Estimated by a model fitted to DFT

We ran ML-predicted r2SCAN+rVV10 on Cu6Sn5 (100) on a NbAs (001) substrate and found that its work of separation W_sep is 3.12 J/m^2. When Pm (0001) on a Ni2Si (001) substrate is calculated with ML-predicted r2SCAN+rVV10, the work of separation W_sep is 3.59 J/m^2. When AlTi4N3 (0001) on an AcH2 (111) substrate is calculated with ML-predicted r2SCAN+rVV10, the work of separation W_sep is 2.13 J/m^2. When t-HfO2 (101) on a SrZn2As2 (0001) substrate is calculated with ML-predicted r2SCAN+rVV10, the work of separation W_sep is 0.84 J/m^2. When Pbcn FeAl3Si2(001) on Pm-3n Nb3Te(100) is calculated with ML-predicted r2SCAN+rVV10, the work of separation W_sep is 3.49 J/m^2. We ran ML-predicted r2SCAN+rVV10 on V3S (100) on a TiC (100) substrate and found that its work of separation W_sep is 2.88 J/m^2. We ran ML-predicted r2SCAN+rVV10 on PrHg (110) on a ZrB12 (100) substrate and found that its work of separation W_sep is 2.85 J/m^2. When WSi2 (110) on a Ni2In3 (0001) substrate is calculated with ML-predicted r2SCAN+rVV10, the work of separation W_sep is 2.29 J/m^2.